Learned estimates of DFT results (not calculations):

With ML-r2SCAN, we obtain for YbMg2Pt2 [P-3m1] a G of 36 GPa. Calculations on Ra<sub>2</sub>YTa<sub>5</sub>O<sub>16</sub> [Cm] with ML-GW (G0W0@r2SCAN) yield a predicted energy gap of 4.8 eV. Calculations on La9ScZr2 [P4/mmm] with ML-r2SCAN yield a formation energy per atom of 0.1 eV atom⁻¹. Calculations on CaMn<sub>9</sub>Nb<sub>4</sub>As<sub>2</sub>O<sub>26</sub> [Cmce] (at a temperature of 300 K) with ML-r2SCAN+U yield a lattice thermal conductivity κ<sub>pure</sub> of isotopically pure material of 3 W/mK.